# Surrogate-model predictions for materials that may not exist (not calculations)

Crystal  Symmetry  Theory  Result
hexagonal HfC2  #191  ML-DFT (PBEsol)  ρ(300 K) 12.4 uOhm cm
monoclinic Mn3(PO4)2  #14  ML-r2SCAN+U  B0 87 GPa